Mg30CoCrO32 in P4/mmm, #123 | ML-r²SCAN+U | bulk modulus K 168 GPa
CoMnTe6 in R-3, #148, (3-2-12) surface | ML-r²SCAN | surface formation energy 0.26 J/m^2
Ta6VPd in Immm, #71 | ML-r²SCAN | shear modulus G 70 GPa
Ba3VO5 in I4/mcm | ML-HSE06 | ion-clamped dielectric constant 3.80
Ti8OCl7 in Fm-3m, #225, Cl–O antisite pair, charge: 0 | ML-r²SCAN | site-exchange energy for two neighboring atoms 2.26 eV
β-Al0.5In0.25Ga1.25O3/β-AlGaO3 heterojunction (substrate: β-Al0.75Ga1.25O3(010)) | an ML model of a dielectric-dependent hybrid + spin-orbit coupling (remark: this method failed a lab check) | hole barrier from β-Al0.5In0.25Ga1.25O3 into β-AlGaO3 0.15 eV
CaCu5P2 in Immm, #71, (001) surface | an ML model of the study of adsorption in HSE06 (starting from r²SCAN's structures) | ΔE_ads(CO) at the HSE06 level -0.83 eV
crystalline Tc3PtC4/a-HfSiO4 interface | ML-r²SCAN (remark: a learned potential made the glass) | work per unit area to separate the interface without relaxation 0.87 J/m^2
Al0.6875Ga0.3125As0.1875Sb0.8125/In0.5625Al0.375Ga0.0625Sb heterojunction (substrate: In0.5Ga0.5Sb(001)) | ML-HSE06 + spin-orbit coupling (remark: this method failed a lab check) | electron barrier from Al0.6875Ga0.3125As0.1875Sb0.8125 into In0.5625Al0.375Ga0.0625Sb -0.06 eV
AuIO2F6 in P2/c, #13 | ML-r²SCAN+rVV10 | conduction-band effective mass 4.9 mₑ
amorphous Ti1O0.8N0.8 on GaN | ML-r²SCAN with hybrid band edges (remark: a learned potential made the glass; this method failed a lab check) | ΔEc (Ti1O0.8N0.8 relative to GaN) -0.03 eV
C6H4FeN6O4 in C2/m, #12 | ML-r²SCAN+rVV10 | shear modulus G 11.2 GPa
KTaO3/BaSnO3 on CaTiO3(001) | an ML model of a dielectric-dependent hybrid + spin-orbit coupling (remark: this method failed a lab check) | hole barrier from KTaO3 into BaSnO3 0.20 eV
KTb2AgS4 in Cmcm, #63, (100) surface, from the bulk band edges | ML-r²SCAN (remark: 4f levels left out) | ionization energy 4.87 eV
Hf3Zr10Pb3 in I41/acd | ML-r²SCAN | predicted Eg 0.00 eV
NaCd4Sb3 in P63/mmc, #194 | ML-r²SCAN+rVV10 | predicted Eg 0.00 eV